Estimated by a model fitted to DFT

Hf<sub>2</sub>Ge(101) [I4/mcm]/LaBO<sub>3</sub>(101) [Pnma] / ML-r2SCAN+rVV10 (remark: this method failed a lab check: work of separation) / ideal work of separation (W<sub>sep</sub>): 1.33 J/m^2
W(100) [Im-3m]/BaHCl(001) [P4/nmm] / ML-r2SCAN+rVV10 (remark: this method failed a lab check: work of separation) / ideal work of separation (W<sub>sep</sub>): 0.79 J/m^2
Zn(0001)/rutile-structured MgF<sub>2</sub>(100) / ML-r2SCAN+rVV10 (remark: this method failed a lab check: a work of adhesion's change between two substrates) / separation work: 0.24 J/m^2
HoRh(111) [Pm-3m]/Sb<sub>2</sub>Te(0001) [P-3m1] / ML-r2SCAN+rVV10 / ideal work of separation (W<sub>sep</sub>): 2.37 J/m^2
Fe(110)/Si-terminated W5Si3-structured W<sub>5</sub>Si<sub>3</sub>(110) / ML-r2SCAN+rVV10 (remark: this method has passed no lab check, and failed one on pairs that react) / separation work: 4.36 J/m^2
CaZrO<sub>3</sub>(001) [Pnma]/ZnGeAs<sub>2</sub>(110) [I-42d] / ML-r2SCAN+rVV10 / ideal work of separation (W<sub>sep</sub>): 1.12 J/m^2
YbPd(110) [Pm-3m]/CuAl(001) [C2/m] / ML-r2SCAN+rVV10 / ideal work of separation (W<sub>sep</sub>): 2.44 J/m^2
chromium nitride (100)/barium nickelate (10$\bar{1}$0) interface / ML-r2SCAN+rVV10 / ideal work of separation (W<sub>sep</sub>): 0.83 J/m^2
Si<sub>3</sub>Ge(112) [P-4m2] [diamond structure (110)]/YScO<sub>3</sub>(100) [Pnma] / ML-r2SCAN+rVV10 / ideal work of separation (W<sub>sep</sub>): 1.87 J/m^2
NbGa<sub>3</sub>(112) [I4/mmm]/NdSF(001) [P4/nmm] / ML-r2SCAN+rVV10 (remark: this method failed a lab check: work of separation) / ideal work of separation (W<sub>sep</sub>): 1.08 J/m^2
YbHg(111) [Pm-3m]/AlB<sub>2</sub>(0001) [P6/mmm] / ML-r2SCAN+rVV10 / ideal work of separation (W<sub>sep</sub>): 2.53 J/m^2
FeS<sub>2</sub>(100) [Pa-3]/BaMoO<sub>4</sub>(001) [I4<sub>1</sub>/a] / ML-r2SCAN+rVV10 / ideal work of separation (W<sub>sep</sub>): 1.22 J/m^2